Output of a DFT surrogate for real and hypothetical materials (not first-principles results)

LaPt–a-SiO2 interface; ML-DFT-r2SCAN (remark: a learned potential made the glass; this method failed a lab check); WF_eff 3.1 eV
FeNi–a-ZrO2 interface; ML-DFT-r2SCAN (remark: a learned potential made the glass; this method failed a lab check); WF_eff 4.3 eV
crystalline Pt3Au–a-HfO2 interface, with 7 interfacial O atoms per nm²; ML-DFT-r2SCAN (remark: a learned potential made the glass; this method failed a lab check); WF_eff 6.4 eV
Ta3In–a-Al2O3 interface; ML-DFT-r2SCAN (remark: a learned potential made the glass; this method failed a lab check); WF_eff 4.0 eV
Hf3Ca–a-Al2O3 interface; ML-DFT-r2SCAN (remark: a learned potential made the glass; this method failed a lab check); WF_eff 3.3 eV
CoRu–a-ZrO2 interface; ML-DFT-r2SCAN (remark: a learned potential made the glass; this method failed a lab check); WF_eff 4.5 eV
Mo3Pd–a-HfSiO4 interface; ML-DFT-r2SCAN (remark: a learned potential made the glass; this method failed a lab check); WF_eff 4.3 eV
crystalline CdRe on amorphous ZrO2; ML-DFT-r2SCAN (remark: a learned potential made the glass; this method failed a lab check); WF_eff 3.9 eV
NbSc–a-HfO2 interface; ML-DFT-r2SCAN (remark: a learned potential made the glass; this method failed a lab check); WF_eff 3.4 eV
crystalline Cr3Zr–a-Al2O3 interface; ML-DFT-r2SCAN (remark: a learned potential made the glass; this method failed a lab check); WF_eff 3.6 eV
Ru3Ir–a-ZrO2 interface; ML-DFT-r2SCAN (remark: a learned potential made the glass; this method failed a lab check); WF_eff 4.5 eV
Zr3Ta–a-ZrO2 interface; ML-DFT-r2SCAN (remark: a learned potential made the glass; this method failed a lab check); WF_eff 3.7 eV